Likewise, Mg₀.₉Zn₀.₁VBiO₅ possesses an ML-estimated energy gap of 2.7 electronvolts.

Likewise, DyLi possesses an ML-estimated ΔH_f of -0.04 eV per atom.